ML estimates for materials that may not exist (not simulated directly)

Task: estimate the ML-HSE result for CsGeSbBr6 (P312).
Answer: estimated Eg 3.33 eV

Task: estimate the ML-HSE result for Ba3Bi2(PO4)4 (C2/c).
Answer: estimated Eg 5.61 eV

Task: estimate the ML-HSE result for Sn8In6Nb18P9Se10S18 (Cmcm).
Answer: estimated Eg 0.00 eV

Task: estimate the ML-HSE result for NaAc(CN2)2 (I422).
Answer: estimated Eg 4.51 eV

Q: What does ML-HSE give for PtBaTe2 (P4/mbm)?
A: The estimated Eg is 0.87 eV.

Q: What does ML-HSE give for NaCa2Al2(NO4)2(OH)F4·2H2O (P21/m)?
A: The estimated Eg is 5.50 eV.

Task: estimate the ML-HSE result for La4Eu2SnGeO12 (Cc).
Answer: estimated Eg 1.38 eV

Task: estimate the ML-HSE result for OsZr15O32 (P1).
Answer: estimated Eg 2.44 eV

Task: estimate the ML-HSE result for phenakite-type ZnLiAsO4.
Answer: estimated Eg 5.16 eV

Task: estimate the ML-HSE result for Mg4CaSe5 (P3m1).
Answer: estimated Eg 3.08 eV

Q: What does ML-HSE give for Ag2Te2Se3 (P-1)?
A: The estimated Eg is 0.00 eV.

Task: estimate the ML-HSE result for Al12Ca7BaO24Se2 (R3m).
Answer: estimated Eg 4.07 eV

Task: estimate the ML-DD-r2SCANH with spin-orbit coupling result for CdCa4Se4S (C2/m).
Answer: estimated Eg 3.46 eV

Task: estimate the ML-HSE result for Ga12SiSn2S12 (Pa-3).
Answer: estimated Eg 2.65 eV

Task: estimate the ML-HSE result for Bi2Er5SbS8 (R3m) (remark: 4f levels left out).
Answer: estimated Eg 0.04 eV

Task: estimate the ML-HSE result for ZnTiMoP3O12 (R3c).
Answer: estimated Eg 1.53 eV